Estimates only: a machine-learned model predicted what each named method would give, and no value below is a calculation or measurement. Some random noise has been added.

For a system consisting of a vacancy whose nearest neighbours include two S in germanium after capturing Ag at an interstitial site, the surrogate HSE06 sequential binding energy (energy with which the preformed neutral cluster holds one further neutral interstitial) is 2.66 eV.
In surrogate HSE06, the trapping energy (energy released when the neutral cluster binds one more neutral interstitial) associated with the Zn interstitial attached to a complex of one vacancy and two As on adjoining lattice sites in Si (Fd-3m) is 4.66 eV.
Note on CuPd(110) on GeO2(110) (rutile structure) with O at an areal density of 5.6 nm^-2 between them (remark: this method failed a lab check: a work of adhesion's change between two substrates): work of separation after relaxation with surrogate r2SCAN+rVV10 is 1.23 J/m2.
In the surrogate r2SCAN description of the CuAu(101)/rutile-type SnO2(101) stack with H at 2.9 atoms per nm² between the layers (remark: not checked against measurements), the interfacial work of separation is 0.8 J/m².
Density functional theory with surrogate HSE06 puts the defect binding energy (pair and separate parts all uncharged, positive means bound) for a vacancy on the Si sublattice as a nearest neighbour of substitutional Al on the Si site in SiGe, ordered as zinc blende (the real alloy is random) at about 0.5 eV.
What does surrogate r2SCAN give for the segregation energy of the YGa6/Si(001) interface with B at a site normally held by Si (remark: an idealized interface)? about -1.1 eV.
What does surrogate HSE06 give for the defect-pair binding energy (all species neutral, positive for attraction) of Ag at an interstitial site next to Zr at an interstitial site in Al2O3 (C2/m)? 0.1 eV.
According to surrogate HSE06, the neutral-interstitial binding energy for the defect in Ge (Fd-3m) made by adding one Cu atom in an interstitial position to the vacancy-dopant cluster AlV equals 2.70 eV.
Surrogate r2SCAN predicts the separation energy per unit area (after relaxation, impurity kept on the side that minimizes the energy) for Ni(111) on RuO2(110) (rutile structure) with B at an areal density of 2.6 nm^-2 trapped beneath the film (remark: not checked against measurements) to be 1.75 J/m2.
Surrogate r2SCAN puts the best-site segregation energy for the Fe interstitial at the plane of contact between Hf5Si3 and Ge(001) (remark: an idealized interface) at -3.14 eV.
Q: What is the surrogate r2SCAN best-site segregation energy (interface minus semiconductor interior) for Al on the Si sublattice at the interface that SiGe(110) forms with Al (remark: an idealized interface)? A: -0.6 eV.
Estimated film-substrate work of separation (including relaxation, with the impurity remaining on the surface where it is more stable) for Y(0001) deposited over 6.8 atoms/nm² of B on rock salt-type MgO(001) (remark: this method failed a lab check: a work of adhesion's change between two substrates) (surrogate r2SCAN+rVV10): 0.8 J/m2.
Surrogate r2SCAN predicts the interfacial dopant segregation energy for Fe at an interstitial site at an interface site in the Sr (fcc)/Si(001) stack (remark: an idealized interface) to be about -1.4 eV.
For the Ca(111)/B-ended CuAl2-type W2B(001) junction incorporating H at 12.2 atoms per nm² (remark: not checked against measurements), the relaxed work of adhesion at the surrogate r2SCAN level of theory is 1.2 J/m2.
As for the interface between Cr(110) and Si2N2O(110) (sinoite structure) containing 4.0 Zr atoms per square nanometre (remark: not checked against measurements), the relaxed separation energy per unit area with surrogate r2SCAN comes out at 2.83 J/m2.
